Estimates for ideal, clean interfaces

I4/mmm TaNi2(112) on P-3m1 SiTe2(0001); ML-r²SCAN+rVV10; work of interfacial separation 2.77 J/m2
ZrSi(010) (Cmcm)/Nb₂Se₉(010) (P-1) junction; ML-r²SCAN+rVV10 (remark: this method failed a lab check: work of separation); work of interfacial separation 1.19 J/m2
Sc₂C(0001) (P-3m1)/PtIn₂(111) (Fm-3m) junction; ML-r²SCAN+rVV10; work of interfacial separation 2.29 J/m2
SrAg₅(0001) (P6/mmm)/Sr₄As₂O(001) (I4/mmm) junction; ML-r²SCAN+rVV10 (remark: this method failed a lab check: work of separation); work of interfacial separation 1.03 J/m2
GdGaO₃(100) (Pnma)/CuI(110) (F-43m) junction; ML-r²SCAN+rVV10; work of interfacial separation 0.3 J/m2
Cu(001) on YTaO4(010) (M′-fergusonite structure); ML-r²SCAN+rVV10 (remark: this method failed a lab check: a work of adhesion's change between two substrates); work of separation (WoS) 0.87 J/m2
P6/mmm SrPd5(10-10) on P21/c Pd7Se2(10-1); ML-r²SCAN+rVV10; work of interfacial separation 2.77 J/m2
Zr₅Te₄(110) (I4/m)/Ac₂O₃(01-11) (P-3m1) junction; ML-r²SCAN+rVV10 (remark: this method failed a lab check: work of separation); work of interfacial separation 0.97 J/m2
In(110) (I4/mmm)/NaBr(100) (Fm-3m) junction; ML-r²SCAN+rVV10 (remark: this method failed a lab check: work of separation); work of interfacial separation 0.25 J/m2
HfN(100) (Fm-3m)/LiCl(100) (Fm-3m) junction; ML-r²SCAN+rVV10 (remark: this method failed a lab check: work of separation); work of interfacial separation 0.62 J/m2
Pb₃O₄(110) (Pbam)/Li₂CeP₂(0001) (P-3m1) junction; ML-r²SCAN+rVV10; work of interfacial separation 0.75 J/m2
Co₂MnSi(111) (Fm-3m)/Ru(0001) (P6₃/mmc) junction; ML-r²SCAN+rVV10; work of interfacial separation 4.57 J/m2
CoAl(110) (Pm-3m)/BaGeF₆(11-20) (R-3m) junction; ML-r²SCAN+rVV10 (remark: this method failed a lab check: work of separation); work of interfacial separation 0.48 J/m2
LuS(100) (Fm-3m)/Ni₃Sn₄(001) (C2/m) junction; ML-r²SCAN+rVV10; work of interfacial separation 1.63 J/m2
NbSi₂(11−21)/Ta(110) interface; ML-r²SCAN+rVV10 (remark: this method has passed no lab check, and failed one on pairs that react); work of separation (WoS) 4.43 J/m2
ZnGa₂O₄(001)/Pd(001) interface; ML-r²SCAN+rVV10 (remark: this method failed a lab check: a work of adhesion's change between two substrates); work of separation (WoS) 1.45 J/m2
ErMg(100) (Pm-3m)/Ge₂Sb₂Te₅(0001) (P-3m1) junction; ML-r²SCAN+rVV10 (remark: this method failed a lab check: work of separation); work of interfacial separation 2.65 J/m2
In(101) (I4/mmm)/Pd(111) (Fm-3m) junction; ML-r²SCAN+rVV10; work of interfacial separation 3.28 J/m2
Ru(10-10) (P6₃/mmc)/RuAl(100) (Pm-3m) junction; ML-r²SCAN+rVV10; work of interfacial separation 5.46 J/m2
In(001) (I4/mmm)/SrS(100) (Fm-3m) junction; ML-r²SCAN+rVV10 (remark: this method failed a lab check: work of separation); work of interfacial separation 0.47 J/m2
Lu(10-11) (P6₃/mmc)/TaAs(103) (I4₁md) junction; ML-r²SCAN+rVV10; work of interfacial separation 3.08 J/m2
Pnma PdGe(111) on Pnma PdSi(111); ML-r²SCAN+rVV10; work of interfacial separation 2.55 J/m2
LaPb₃(111) (Pm-3m)/Ti₂Se(010) (Pnnm) junction; ML-r²SCAN+rVV10; work of interfacial separation 1.91 J/m2
La(111) (Fm-3m)/Ti₃SiC₂(0001) (P6₃/mmc) junction; ML-r²SCAN+rVV10; work of interfacial separation 3.12 J/m2
Co₂FeSi(110) (Fm-3m)/HfC(100) (Fm-3m) junction; ML-r²SCAN+rVV10; work of interfacial separation 3.36 J/m2
Nb₃B₄(001) (Immm)/ZrTe₃(001) (P2₁/m) junction; ML-r²SCAN+rVV10; work of interfacial separation 2.06 J/m2
SrSi₆N₈(110) (Imm2)/As₂Te₃(001) (C2/m) junction; ML-r²SCAN+rVV10; work of interfacial separation 1.33 J/m2
LaZn₅(10-10) (P6/mmm)/ZnSe(110) (F-43m) junction; ML-r²SCAN+rVV10 (remark: this method failed a lab check: work of separation); work of interfacial separation 1.62 J/m2
PtTe(0001) (R-3m)/Ti₂O(10-10) (P-3m1) junction; ML-r²SCAN+rVV10; work of interfacial separation 2.51 J/m2
I4/mcm Ni2B(211) on I4/mcm Co2B(101); ML-r²SCAN+rVV10; work of interfacial separation 4.54 J/m2
Ta₂Si(211) (I4/mcm)/NiB(111) (Cmcm) junction; ML-r²SCAN+rVV10; work of interfacial separation 4.05 J/m2
I4/mmm Gd2BiO2(101) on P6/mmm YGa2(10-11); ML-r²SCAN+rVV10; work of interfacial separation 1.37 J/m2